# Values estimated by a neural network for known or invented materials

C15 ZrW₂(111)/hexagonal Nb₂GaC(0001) was studied in ML-r2SCAN+rVV10, where its contact potential equals 0.28 eV.

tetragonal Ba₂Nb₅O₉(001)/cubic LaPb₃(100) was studied in ML-r2SCAN+rVV10, where its contact potential equals -0.39 eV.

Within ML-r2SCAN+rVV10, tetragonal V₅Si₃(110)/cubic TiC(100) is found to have a contact potential of -0.40 eV.

bcc Nb(110)/monoclinic NbSb₂(20-1) was studied in ML-r2SCAN+rVV10, where its contact potential equals -0.12 eV.

Fm-3m ScB12(100) on Fm-3m Co(100) was studied in ML-r2SCAN+rVV10, where its contact potential equals 0.59 eV.

Within ML-r2SCAN+rVV10, fcc Al(111)/orthorhombic W₂C(101) is found to have a contact potential of -0.28 eV.

P6/mmm LaGa2(10-11) on P42/mnm IrO2(110) was studied in ML-r2SCAN+rVV10, where its contact potential equals -2.50 eV.

Within ML-r2SCAN+rVV10, cubic LaPd₃(110)/orthorhombic CuTe(001) is found to have a contact potential of -0.70 eV.

Fm-3m Pb(100) on P63/mmc WB2(0001) was studied in ML-r2SCAN+rVV10, where its contact potential equals -1.04 eV.

hexagonal Zr₅Al₃C(10-10)/cubic LaB₆(111) was studied in ML-r2SCAN+rVV10, where its contact potential equals 0.73 eV.

hcp Er(0001)/hexagonal Nb₂AlC(0001) was studied in ML-r2SCAN+rVV10, where its contact potential equals -1.34 eV.

cubic ScPt₃(100)/cubic LaTe(100), fit 2 was studied in ML-r2SCAN+rVV10, where its contact potential equals 2.41 eV.

Within ML-r2SCAN+rVV10, P63/mcm Zr5Si3(10-11) on Pm-3m ScPd3(110), fit 4 is found to have a contact potential of -1.05 eV.

monoclinic NbTe₂(20-1)/bcc W(100) was studied in ML-r2SCAN+rVV10, where its contact potential equals 0.57 eV.

Within ML-r2SCAN+rVV10, Pm-3m LaB6(111) on Pnma NiSi(111), fit 2 is found to have a contact potential of -0.70 eV.

tetragonal Hf₃Si₂(111)/cubic TiN(100) was studied in ML-r2SCAN+rVV10, where its contact potential equals 1.25 eV.

Within ML-r2SCAN+rVV10, orthorhombic Hf₃AlN(021)/cubic TiIr₃(100) is found to have a contact potential of -0.92 eV.

Within ML-r2SCAN+rVV10, Pm-3m CuAu3(111) on Pnma Ir3Si4(100), fit 2 is found to have a contact potential of 0.50 eV.

tetragonal ZrAl₃(001)/tetragonal Ni₃P(110) was studied in ML-r2SCAN+rVV10, where its contact potential equals -0.61 eV.

cubic HfN(100)/L12 NbIr₃(100) was studied in ML-r2SCAN+rVV10, where its contact potential equals -2.86 eV.

bcc Na(110)/L10 MnPt(001) was studied in ML-r2SCAN+rVV10, where its contact potential equals -2.19 eV.

rhombohedral Y₂C(0001)/hexagonal Re(0001), fit 2 was studied in ML-r2SCAN+rVV10, where its contact potential equals -1.01 eV.

tetragonal YSi₂(103)/body-centered tetragonal In(110), fit 4 was studied in ML-r2SCAN+rVV10, where its contact potential equals 0.25 eV.

cubic YPd₃(100)/fcc Rh(110) was studied in ML-r2SCAN+rVV10, where its contact potential equals 0.11 eV.

AlB2-type YSi₂(10-10)/cubic LaRh₂(111) was studied in ML-r2SCAN+rVV10, where its contact potential equals 1.53 eV.

Within ML-r2SCAN+rVV10, cubic TiN(100)/orthorhombic Cu₃Sn(100), fit 2 is found to have a contact potential of -1.91 eV.

cubic HfRu(100)/WC-type MoP(10-10) was studied in ML-r2SCAN+rVV10, where its contact potential equals -1.23 eV.

Im-3m W(100) on I4/m Nb5Se4(110) was studied in ML-r2SCAN+rVV10, where its contact potential equals 0.56 eV.

hexagonal Mg(0001)/monoclinic CuAl(001) was studied in ML-r2SCAN+rVV10, where its contact potential equals -0.56 eV.

cementite-type Cr₃C(010)/orthorhombic Pt₃Ge₂(100) was studied in ML-r2SCAN+rVV10, where its contact potential equals -0.48 eV.

hexagonal Be(0001)/fcc Cu(110), fit 2 was studied in ML-r2SCAN+rVV10, where its contact potential equals 0.87 eV.

Pmmn Ag3Sn(100) on Fm-3m Al(111) was studied in ML-r2SCAN+rVV10, where its contact potential equals 0.44 eV.